# Learned estimates of DFT results for materials that may not exist

an ML model of a dielectric-dependent hybrid + spin-orbit coupling run on NaSbO3/CaHf0.25Sn0.75O3 heterojunction on a (001) LSAT substrate (remark: this method failed a lab check) finished: valence-band offset (NaSbO3 minus CaHf0.25Sn0.75O3) = -0.27 eV